Machine-learning estimates, not calculations

P-31m BaSb2O6(11-20) covered by Fm-3m LaS(100)
functional: estimated r2SCAN+rVV10
remark: this method failed a lab check: work of separation
ideal work of separation (W_sep): 2.75 J m-2

P6/mmm SrPd5(11-21) covered by Pm-3m Ni3Si(110)
functional: estimated r2SCAN+rVV10
ideal work of separation (W_sep): 3.37 J m-2